Properties predicted by machine learning for real and hypothetical materials:

crystal & space group & system & functional & remark & result \\
\hline
CdCoBi$_{2}$ & I-42d & - & ML-r2SCAN+rVV10 & - & shear modulus 13.2 GPa \\
ScNi$_{5}$–InAs(100) interface & - & - & ML-r²SCAN & - & interface energy 0.26 J/m² \\
Zr$_{3}$MgZn$_{8}$ & R3m & - & ML-r²SCAN & - & predicted band gap 0.00 eV \\
SrY$_{2}$Cu$_{2}$H$_{4}$Se$_{3}$ & P-1 & - & ML-HSE & - & predicted band gap 2.35 eV \\
Y$_{3}$Ge$_{2}$S$_{2}$ & Fm-3m & - & ML-r2SCAN, quasi-harmonic to first order & - & mean linear thermal expansion at 300 K by r2SCAN 11.7 10⁻⁶/K \\
monolayer MoTe2 on Sn(101) & - & - & ML-r2SCAN+rVV10 with HSE06 band edges & this method failed a lab check & electron barrier 0.57 eV \\
Pb$_{2}$TiSi$_{2}$O$_{8}$ & P4bm & O vacancy (VO) & ML-r2SCAN with HSE06 band edges & further charges may be stable & transition level above valence band (+1/0) 3.64 eV \\
MgEr–InAlP$_{2}$(001) interface & - & - & ML-r2SCAN with HSE06 band edges & this method failed a lab check; 4f levels left out & electron barrier 0.78 eV \\
a-Si$_{12.9}$Bi$_{12.6}$Ta$_{8.5}$O$_{66}$ & - & - & ML-r2SCAN with HSE06's shift & a learned potential made the glass; this method failed a lab check & predicted Tauc gap 4.33 eV \\
ZrSi$_{4}$O$_{10}$ & P-1 & - & ML-r²SCAN & without LO-TO splitting & highest zone-center phonon frequency 1203 cm⁻¹ \\
Ir3Zr on amorphous HfO2 & - & - & ML-r²SCAN & a learned potential made the glass; this method failed a lab check & effective work function 4.28 eV \\
interface between a-Al$_{0.9}$Ta$_{0.1}$O$_{1.6}$ and 1L WS$_{2}$ & - & - & ML-r2SCAN with hybrid band edges & a learned potential made the glass; this method failed a lab check & electron barrier 1.83 eV \\
LiPd2In4 & P4/mmm & - & ML-r²SCAN & - & bulk modulus 82 GPa \\
TaAs(103) on Ge$_{2}$Sb$_{2}$Te$_{5}$(0001) & - & - & ML-r2SCAN+rVV10 with HSE06 band edges & this method failed a lab check & electron barrier 0.08 eV \\
Hf$_{6}$Sc$_{3}$Ti$_{2}$Si$_{5}$ & R-3m & - & ML-r²SCAN & - & shear modulus 70 GPa \\
Hf$_{3}$Mg$_{5}$Zr$_{2}$N$_{10}$ & Cmcm & La dopant on a Mg site (LaMg), optimal growth conditions for forming the defect & ML-r2SCAN with HSE06 band edges & further charges may be stable & formation energy with Fermi level in mid gap 1.04 eV \\
Y3In3Al2 & Cmcm & - & ML-r²SCAN & - & formation energy -0.53 eV per atom \\
AgMg(110) on WO3(010) (monoclinic tungsten trioxide structure) & - & - & ML-r2SCAN+rVV10 & this method failed a lab check & work of separation 1.50 J/m² \\
LaRu$_{2}$(100)/PdSb$_{2}$(100) stack, coincidence cell 2 & - & - & ML-r2SCAN+rVV10 & this method failed a lab check & work of separation 2.62 J/m² \\
Zn(0001)/rutile-structured MgF$_{2}$(100) interface & - & - & ML-r2SCAN+rVV10 & this method failed a lab check & work of separation 0.24 J/m² \\
PbTiO$_{3}$/LaScO$_{3}$ heterojunction, coherently strained to (001)-oriented KNbO$_{3}$ & - & - & an ML model of a dielectric-dependent hybrid with spin–orbit coupling & this method failed a lab check & hole barrier from the first layer into the second 1.05 eV \\
NiAs$_{2}$–β-Ga$_{2}$O$_{3}$(100) interface & - & - & ML-r2SCAN with HSE06 band edges & this method failed a lab check & electron barrier 1.07 eV \\
LiHgBr$_{3}$ & I-4 & - & ML-r2SCAN+rVV10 & - & shear modulus 5.4 GPa \\
Zn$_{3}$O$_{2}$S & Pmc2$_{1}$ & - & ML-r2SCAN+rVV10 & - & hole mass 1.40 m_e \\